Estimates for ideal, clean interfaces

[ML-estimated r²SCAN+rVV10] Fm-3m InTe(111) on P4/mmm PdHg(110): W_sep = 1.47 J m⁻²
[ML-estimated r²SCAN+rVV10] ZrSi(001) deposited on ZrSi₂(001): W_sep = 2.6 J m⁻²
[ML-estimated r²SCAN+rVV10] R-3m MgB9N(0001) on P21 Te2O5(10-1): W_sep = 4.43 J m⁻²
[ML-estimated r²SCAN+rVV10] Ce(111)/Si-terminated W5Si3-structured Mo₅Si₃(110) interface (remark: this method has passed no lab check, and failed one on pairs that react): W_sep = 3.08 J m⁻²
[ML-estimated r²SCAN+rVV10] Ti(0001)/anti-CdI2-structured Nb₂C(011̄1) interface (remark: this method has passed no lab check, and failed one on pairs that react): W_sep = 4.32 J m⁻²
[ML-estimated r²SCAN+rVV10] TiSi₂(021) (Cmcm) deposited on NaYS₂(0001) (remark: this method failed a lab check: work of separation): W_sep = 0.4 J m⁻²
[ML-estimated r²SCAN+rVV10] Ti₅Al₂C₃(0001) deposited on Ga₄GeO₈(201̄) (remark: this method failed a lab check: work of separation): W_sep = 3.91 J m⁻²
[ML-estimated r²SCAN+rVV10] Hf(101̄0) deposited on Ni₂In₃(101̄0): W_sep = 3.51 J m⁻²
[ML-estimated r²SCAN+rVV10] TiC(100) deposited on TiTc(110): W_sep = 4.1 J m⁻²
[ML-estimated r²SCAN+rVV10] P42/mnm CoGa3(001) on Imm2 Cu2GeTe3(010): W_sep = 1.26 J m⁻²
[ML-estimated r²SCAN+rVV10] I4/m Hf5Te4(110) on Fd-3m MgSc2S4(100) (remark: this method failed a lab check: work of separation): W_sep = 0.77 J m⁻²
[ML-estimated r²SCAN+rVV10] Ti₂AlC(0001) deposited on PtS(100) (remark: this method failed a lab check: work of separation): W_sep = 3.82 J m⁻²
[ML-estimated r²SCAN+rVV10] Ti₂AlN(0001) deposited on PtF₄(010) (remark: this method failed a lab check: work of separation): W_sep = 7.19 J m⁻²
[ML-estimated r²SCAN+rVV10] Ca(001)/litharge-structured PbO(001) interface (remark: this method failed a lab check: a work of adhesion's change between two substrates): W_sep = 0.46 J m⁻²
[ML-estimated r²SCAN+rVV10] Zr₅Al₃C(101̄0) deposited on Cs₂PtCl₆(110) (remark: this method failed a lab check: work of separation): W_sep = 1.71 J m⁻²
[ML-estimated r²SCAN+rVV10] I4/mcm Co2B(101) on P4/nmm ZrSiS(001): W_sep = 1.58 J m⁻²
[ML-estimated r²SCAN+rVV10] MoB(001) deposited on K₃Sb(101̄1) (remark: this method failed a lab check: work of separation): W_sep = 0.88 J m⁻²
[ML-estimated r²SCAN+rVV10] Na(100) deposited on InBi(001): W_sep = 0.89 J m⁻²
[ML-estimated r²SCAN+rVV10] Pnma HfSi(110) on P6/mmm HfB2(0001): W_sep = 4.05 J m⁻²
[ML-estimated r²SCAN+rVV10] FePt(001) deposited on Ir₃Si(110): W_sep = 6.39 J m⁻²
[ML-estimated r²SCAN+rVV10] NiAl(110)/C(0001) (graphite type) interface (remark: this method failed its lab check): W_sep = 0.27 J m⁻²
[ML-estimated r²SCAN+rVV10] TiAl(001) deposited on SiO₂(001) (I4̄2d) (remark: this method failed a lab check: work of separation): W_sep = 2.96 J m⁻²
[ML-estimated r²SCAN+rVV10] Sc₅Si₃(101̄0) deposited on NbC(100): W_sep = 2.65 J m⁻²
[ML-estimated r²SCAN+rVV10] Zr(0001)/Ca-terminated orthorhombic perovskite-structured CaSnO₃(010) interface (remark: this method failed a lab check: a work of adhesion's change between two substrates): W_sep = 1.99 J m⁻²